* HfCs2N3 (space group P-3m1), (01-12) surface: ML-r2SCAN surface energy 0.21 J/m²
* Ga2Se5 (space group I4/m): ML-r²SCAN+rVV10 mh* 0.74 m0
* Ca15Mg6Sb4P2O12 (space group C2/m), neutral O vacancy, O-rich: ML-r²SCAN+rVV10 formation energy 6.87 eV
* Ca6SbP2I3 (space group #12): ML-r²SCAN+rVV10 CBM effective mass 0.48 m0